Surrogate-model predictions for materials that may not exist

Calculations on monoclinic Ba3Y4S8 in #8 with ML-r2SCAN+rVV10 yield a reflectance (650 nm) of 6 %.
With ML-r2SCAN meta-GGA, we obtain for monoclinic Al2Si3PAu2 in #11 a reflectance (650 nm) of 42 %.
Calculations on tetragonal HoAl4B4 in #137 with ML-r2SCAN meta-GGA yield a reflectance (650 nm) of 53 %.
Calculations on cubic Na3AlO in #221 with ML-r2SCAN meta-GGA yield a reflectance (650 nm) of 57 %.
Calculations on tetragonal Ca2ScPt7In3 in #119 with ML-r2SCAN meta-GGA yield a reflectance (650 nm) of 59 %.
With ML-r2SCAN meta-GGA, we obtain for trigonal Y3NiCu8 in #156 a reflectance (650 nm) of 60 %.
Calculations on cubic MnNi3Si8 in #221 with ML-r2SCAN meta-GGA yield a reflectance (650 nm) of 36 %.
Calculations on BaPdCuP2 in I4mm with ML-r2SCAN meta-GGA yield a reflectance (650 nm) of 42 %.
With ML-r2SCAN meta-GGA, we obtain for cubic Ho4PdTi12 in #229 a reflectance (650 nm) of 57 %.
Calculations on tetragonal TaTe9Sn2 in #123 with ML-r2SCAN meta-GGA yield a reflectance (650 nm) of 64 %.
With ML-r2SCAN meta-GGA, we obtain for rhombohedral Sc8SiBi3Se4 in #166 a reflectance (650 nm) of 40 %.
With ML-r2SCAN meta-GGA, we obtain for trigonal La2Y5Co2Ge2Sb6 in #156 a reflectance (650 nm) of 42 %.
Calculations on tetragonal RuFe8 in #139 with ML-r2SCAN meta-GGA yield a reflectance (650 nm) of 58 %.
With ML-r2SCAN meta-GGA, we obtain for hexagonal Sc5Al in #189 a reflectance (650 nm) of 55 %.
With ML-r2SCAN+rVV10, we obtain for orthorhombic Y3SiAs2 in #71 a reflectance (650 nm) of 35 %.
Calculations on rhombohedral MoGaO2 in #166 with ML-r2SCAN meta-GGA yield a reflectance (650 nm) of 58 %.